compound  method  remark  electron injection barrier [eV]
ScAs on SiGe(110)  ML-r²SCAN with HSE06 band edges  this method failed a lab check  0.63
film of RhIn on Si (100), with C segregation  ML-r²SCAN with HSE06 band edges  this method failed a lab check  0.69
film of PtCoO2 on GaSb (100)  ML-r²SCAN with HSE06 band edges  this method failed a lab check  0.43
film of ScRu on BeTe (001)  ML-r²SCAN with HSE06 band edges  this method failed a lab check  1.65
NiAl on β-Ga2O3(010)  ML-r²SCAN with HSE06 band edges  this method failed a lab check  0.28
film of NbNi3 on AlN (0001)  ML-r²SCAN with HSE06 band edges  this method failed a lab check  2.93
film of Pt3Si on 4H-SiC (000-1)  ML-r²SCAN with HSE06 band edges  this method failed a lab check  1.08
C49-TiSi2 on AlN(0001)  ML-r²SCAN with HSE06 band edges  this method failed a lab check  2.62
FeNi on Si(111), with segregated Hf  ML-r²SCAN with HSE06 band edges  this method failed a lab check  0.44
film of Mo5Si3 on AlN (000-1)  ML-r²SCAN with HSE06 band edges  this method failed a lab check  2.38
film of Mg2Y on 6H-SiC (0001)  ML-r²SCAN with HSE06 band edges  this method failed a lab check  0.95
Zr2Ga on diamond(111)  ML-r²SCAN with HSE06 band edges  this method failed a lab check  4.03
film of TiPt8 on 4H-SiC (0001)  ML-r²SCAN with HSE06 band edges  this method failed a lab check  1.96
Y on ZnO(000-1)  ML-r²SCAN with HSE06 band edges  this method failed a lab check  -0.06
film of La on ZnO (000-1)  ML-r²SCAN with HSE06 band edges  this method failed a lab check  -0.19
film of MoN on Cd2SeTe (001)  ML-r²SCAN with HSE06 band edges  this method failed a lab check  0.13
film of Zr2Si on AlN (0001)  ML-r²SCAN with HSE06 band edges  this method failed a lab check  2.48
CuS on Ge(110)  ML-r²SCAN with HSE06 band edges  this method failed a lab check  0.50
film of TaSi2 on SiGe (100)  ML-r²SCAN with HSE06 band edges  this method failed a lab check  0.70
film of Ti2AlC on ZnSe (001)  ML-r²SCAN with HSE06 band edges  this method failed a lab check  0.71
film of PtCoO2 on Si (111)  ML-r²SCAN with HSE06 band edges  this method failed a lab check  0.24
film of RuZn3 on AlGaN2 (10-10)  ML-r²SCAN with HSE06 band edges  this method failed a lab check  2.14
film of TiP on Si (111), with Cl segregation  ML-r²SCAN with HSE06 band edges  this method failed a lab check  0.36
film of VPt3 on AlAs (001)  ML-r²SCAN with HSE06 band edges  this method failed a lab check  0.97